{"formula": "La0.77Ca0.15Zr0.08OxNy glass (N/(N+O) = 0.27)", "xc": "ML-r2SCAN+rVV10", "remark": "a learned potential made the glass", "density (d) [g/cm³]": 5.69}
{"formula": "Co1 In4 La3 Rh2 Sc2", "sg": "R-3m, #166", "xc": "ML-r²SCAN", "predicted bandgap [eV]": 0.00}
{"formula": "Si0.68La0.25Zr0.07OxNy glass (N/(N+O) = 0.66)", "xc": "ML-r2SCAN+rVV10", "remark": "a learned potential made the glass", "E-modulus [GPa]": 135}
{"formula": "gold(111) coating on K-ended potassium magnesium fluoride (001) (cubic perovskite type)", "xc": "ML-r2SCAN+rVV10", "remark": "this method failed a lab check", "W_sep [J m-2]": 0.35}
{"formula": "Bi1 Cu1 O2", "sg": "P2_1/m, #11", "case": "manganese-on-copper substitution (Mn_{Cu})", "xc": "ML-r2SCAN+rVV10 with HSE06 band edges", "remark": "further charges may be stable", "(−1/0) CTL above the VBM [eV]": 1.89}
{"formula": "arsenic(0001)/platinum disulfide monolayer", "xc": "ML-r2SCAN+rVV10", "unrelaxed W_sep [J m-2]": 0.28}
{"formula": "In0.375Ga0.625As/In0.875Ga0.125As0.25P0.75 heterojunction on InAs0.5625P0.4375(001)", "xc": "ML-HSE06 + spin-orbit coupling", "remark": "this method failed a lab check", "ΔE_c (In0.875Ga0.125As0.25P0.75 relative to In0.375Ga0.625As) [eV]": 0.24}
{"formula": "Al3 Au1 Cu4 Ga3 Yb1", "sg": "C2, #5", "case": "Cu–Al exchange defect, charge: 0", "xc": "ML-r²SCAN", "swap energy ΔE_swap for two nearby atoms [eV]": 0.41}
{"formula": "Zr0.76Y0.12La0.12O1.88 glass", "xc": "ML-r2SCAN+rVV10", "remark": "a learned potential made the glass", "formation energy per atom [eV/atom]": -3.72}
{"formula": "SrMo3Se3", "sg": "P63/m", "case": "(11-20) surface", "xc": "ML-r2SCAN+rVV10", "work function Φ [eV]": 3.63}
{"formula": "LiGa(111) grown on copper dialuminide (110)", "xc": "ML-r2SCAN+rVV10", "remark": "this method failed a lab check", "W_sep [J m-2]": 1.51}
{"formula": "Ag2TeI4", "sg": "C2/m", "xc": "ML-r2SCAN+rVV10", "B_0 [GPa]": 19.6}
{"formula": "crystalline PdSr/zirconia stack", "xc": "ML-r²SCAN", "remark": "a learned potential made the glass; this method failed a lab check", "effective workfunction Φ_eff [eV]": 3.54}
{"formula": "As8 Be7 Ca1 Ge2", "sg": "I-4, #82", "case": "(100) face", "xc": "ML-r²SCAN", "surface energy per unit area [J m-2]": 0.66}
{"formula": "NaTaO3/La0.5Bi0.5AlO3 on AgSbO3(001)", "xc": "an ML model of a dielectric-dependent hybrid + spin-orbit coupling", "remark": "this method failed a lab check", "ΔE_c (La0.5Bi0.5AlO3 relative to NaTaO3) [eV]": 0.26}
{"formula": "SnTe", "sg": "Cmcm", "case": "(061) surface", "xc": "ML-r2SCAN+D4", "work function Φ [eV]": 4.42}